Machine-learning estimates, not calculations

crystal; method; remark; work of separation (WoS) [J/m2]
orthorhombic YGe₃(010) on tetragonal Ga₂AsP(100) [zincblende (110)]; ML-r2SCAN+rVV10; this method failed a lab check: work of separation; 1.84
cubic MgAg(110) on tetragonal AlInAs₂(100) [zincblende (110)]; ML-r2SCAN+rVV10; this method failed a lab check: work of separation; 1.3
chalcopyrite CuAlTe₂(110) on tetragonal MgF₂(101); ML-r2SCAN+rVV10; -; 0.35
P-3m1 ThCu2P2(0001) on P4/nmm LaCuOS(001); ML-r2SCAN+rVV10; -; 1.39
Cmcm ScGe2(021) on I4/mmm Pt2Si(112); ML-r2SCAN+rVV10; -; 2.4
tetragonal SnO₂(101) on trigonal SnS₂(0001); ML-r2SCAN+rVV10; -; 0.25
monoclinic NbAs₂(201̄) on cubic LaH₂(110); ML-r2SCAN+rVV10; -; 1.92
cubic Ge(110) on monoclinic Cu₂SnS₃(010); ML-r2SCAN+rVV10; -; 1.86
tetragonal Ta₃B₂(100) on D03 Fe₃Si(111); ML-r2SCAN+rVV10; -; 5.44
tetragonal Cr₅B₃(101) on orthorhombic YGe(001); ML-r2SCAN+rVV10; -; 3.04
hexagonal PbI₂(0001) on InSe(0001) (P6₃/mmc); ML-r2SCAN+rVV10; -; 0.17
tetragonal Hf₂Ge(101) on tetragonal YB₄(110); ML-r2SCAN+rVV10; -; 3.54